About these data: all values are estimated by a machine-learned model of the named method and are neither calculated nor measured. Some random noise has been added.

The estimated r2SCAN data give the relaxed work of adhesion for Ca(111) on Al-terminated Ti2AlC(0001) with fluorine at a coverage of 0.43 ML between them (remark: not checked against measurements) as 1.6 J m⁻².
Method: estimated HSE06; property: E_b for neutral pair from neutral constituents (> 0 is attractive); structure: Li replacing Zn neighboring a B interstitial in TeZn (#216); value: 1.8 eV.
The E_bind for neutral pair from neutral constituents (isolated defects minus complex) obtained with estimated HSE06 for cobalt replacing gallium next to a missing gallium atom in beta-Ga₂O₃ is 0.97 eV.
Estimated HSE06 | a complex of a vanadium interstitial and a Cl-on-O substitution in alpha-aluminum(III) oxide (R-3c) | association energy for neutral pair from neutral constituents (energy cost of separating the pair) | -0.96 eV
Estimated binding energy (neutral pair from neutral constituents, positive means attraction) for Co(Si)–B(Si) in diamond cubic Si (estimated HSE06): 0.0 eV.
[estimated r2SCAN] The dopant segregation energy for one silicon atom in place of a host Ge atom sitting between the Ni2Si film and the Ge(001) surface (remark: an idealized interface) is -0.5 eV.
The total vacancy-dopant binding energy obtained with estimated HSE06 for a dopant-vacancy complex of composition ZnSn2V in germanium (remark: all defects neutral) is 2.7 eV.
Going by estimated HSE06, the binding energy (neutral pair from neutral constituents, positive if bound) for a complex of Ge-site F and a Hf interstitial in zinc-blende SiGe (an ordered alloy) should be 2.61 eV.
In the case of an interface holding 0.45 ML of boron between Rh(001) and rutile-type TiO2(110) (remark: not checked against measurements), the separation energy per unit area (after relaxation, impurity kept on the side that minimizes the energy) from estimated r2SCAN is 0.97 J m⁻².
With exchange and correlation described by estimated r2SCAN, the relaxed work of separation for an overlayer of In(101) on Nb-terminated NbB2(0001) with 0.62 ML of carbon at the buried interface (remark: not checked against measurements) is 2.09 J m⁻².
For the pair binding energy (neutral pair from neutral constituents, isolated defects minus complex) for a boron–sodium defect pair (B_{i}–Na_{i}) in Ge (germanium), the estimated HSE06 value is about 1.21 eV.
Next is the Zr_i defect at the interface that Si(111) forms with La (remark: an idealized interface), where estimated r2SCAN puts the segregation energy (energy change on moving the dopant from inside the semiconductor to its most stable interface site) at -2.5 eV.
For the Nb2AlC/Ge(110) heterointerface hosting a single fluorine interstitial (remark: an idealized interface), the estimated r2SCAN segregation energy (negative when the best interface site is more stable than a site inside the semiconductor) is about -0.5 eV.
Going by estimated r2SCAN, the segregation energy (dopant energy at the best interface site minus that inside the semiconductor) for bismuth at a site normally held by Si at the interface of GdSi (FeB type) on Si(110) (remark: an idealized interface) should be -2.4 eV.
Applied to an extra chromium atom between lattice sites bound to a vacancy with one C on neighbouring lattice sites in Si-I, estimated HSE06 gives the interstitial detachment energy (cost of moving the added interstitial far from the cluster, all species neutral) as about 3.5 eV.
The estimated HSE06 binding energy of the complex for neutral pair from neutral constituents (energy released on pairing) for H on Se's site next to interstitial Fe in 2H-WSe2 (P63/mmc) is 1.43 eV.
Within estimated r2SCAN, the bulk-to-interface transfer energy (dopant energy at the best interface site minus that in the semiconductor) for a single vanadium interstitial at an interface site in the ZrGe2 (C49)/SiGe(001) stack (remark: an idealized interface) comes to -2.6 eV.
At the estimated HSE06 level, the pairing energy for neutral pair from neutral constituents (> 0 is attractive) for the Mo–Ag complex (Mo_Si–Ag_Si) in diamond cubic Si is 0.57 eV.
